Predictions of a model fitted to DFT for materials that may not exist (not first-principles results).

Zn₂GeSiP₄ (space group #82) / ML-DFT-r2SCAN / highest polar longitudinal frequency 486 cm-1
Pb3YbMn2S8 (space group P21/c) / ML-r2SCAN+rVV10 / cohesive energy 3.98 eV/atom